Estimates, from a fitted model

compound | ML-estimated mean atomic volume [Å³]
NaZn2HS2O7 = 12.6
GdCdAuSe3 = 25
BaNaAs3O9 = 14.3
GaH5C2S0.2I3O0.8 = 20
GaHf2NaO5Si6 = 15.8
Ni4P3H4NO12 = 9.9
AlSi [P-3m1] = 18.7
HfP2O10 [P21] = 15.2